About these data: all values are estimated by a machine-learned model of the named method and are neither calculated nor measured. Some random noise has been added.

The ML-r2SCAN+rVV10 data give the relaxed work of adhesion for the Ta(110)/HfO2(110) (polar orthorhombic hafnia structure) boundary decorated with Cl at 6.8 atoms per nm² (remark: this method failed a lab check: a work of adhesion's change between two substrates) as 0.9 J m⁻².
The ML-hybrid DFT (HSE06) pair binding energy for neutral pair from neutral constituents (energy cost of separating the pair) for F on Si's site next to La on Si's site in diamond cubic Si (Fd-3m) is 3.9 eV.
According to ML-r2SCAN+rVV10, the relaxed separation energy per unit area for the Na(110)/ZrO2(210) (polar orthorhombic hafnia structure) stack with 12.9 Zr atoms per square nanometre between the layers (remark: this method failed a lab check: a work of adhesion's change between two substrates) equals about 0.8 J m⁻².
With ML-DFT (r2SCAN), the segregation energy (dopant energy at the best interface site minus that inside the semiconductor) for a single B interstitial located at the Si(111)/Y boundary (remark: an idealized interface) is -4.7 eV.
According to ML-hybrid DFT (HSE06), the association energy (neutral pair from neutral constituents, positive = bound) for the (Ru_i + Ru_Be) complex in bromellite (BeO) equals about 0.9 eV.
Next is the boron-vacancy pair (B_Y–V_O) in C-type Y2O3, where ML-hybrid DFT (HSE06) puts the binding energy (positive if they attract) (between neutral defects) at about 1.1 eV.
For the pairing energy for neutral pair from neutral constituents (positive if bound) for Cu on Y's site next to H on O's site in cubic Y2O3 (Ia-3), the ML-hybrid DFT (HSE06) value is about 1.6 eV.
The short answer is that the ML-DFT (r2SCAN) segregation energy per dopant atom for the Tm (hcp)/SiGe(110) heterointerface hosting substitutional Zn on the Si site (remark: an idealized interface) is -1.63 eV.
The short answer is that the ML-DFT (r2SCAN) segregation energy per dopant atom for W at an interstitial site placed at the Cu-on-Si(110) interface (remark: an idealized interface) is -1.9 eV.
Our ML-DFT (r2SCAN) estimate of the dopant segregation energy for a single Pt interstitial sitting between the Ti3Cu4 film and the Ge(100) surface (remark: an idealized interface) is about -3.0 eV.
The relaxed work of separation that ML-r2SCAN+rVV10 assigns to Pd(001) on Sr-terminated SrSnO3(010) (orthorhombic perovskite structure) with 4.6 atoms/nm² of N where the two meet (remark: this method failed a lab check: a work of adhesion's change between two substrates) is 1.1 J m⁻².
Within ML-hybrid DFT (HSE06), the association energy (neutral pair from neutral constituents, energy released on pairing) for Cl on S's site next to interstitial Cu in 2H-MoS2 (P63/mmc) comes to about 0.5 eV.
In the ML-DFT (r2SCAN) description of substitutional Be on the Si site at an interface site in the TaV2 (relaxed from COD 1527465)/Si(110) stack (remark: an idealized interface), the bulk-to-interface segregation energy is -2.1 eV.
For the separation energy per unit area (after relaxation, impurity kept on the side that minimizes the energy) for Sn(100) deposited over 8.4e14 Cl atoms per square centimetre on ZrO2(001) (tetragonal zirconia structure) (remark: this method failed a lab check: a work of adhesion's change between two substrates), the ML-r2SCAN+rVV10 value is about 0.5 J m⁻².
Result for a complex of one vacancy and one Zn on adjoining lattice sites in Si-I with a single Zn interstitial attached (remark: all defects neutral), ML-hybrid DFT (HSE06) level, stepwise interstitial binding energy: 4.4 eV.
For the ZrSi/Ge(100) heterointerface hosting substitutional Be (remark: an idealized interface), ML-DFT (r2SCAN) gives the interfacial segregation energy (energy at the preferred interface site, taking the semiconductor interior as zero) as about -1.0 eV.
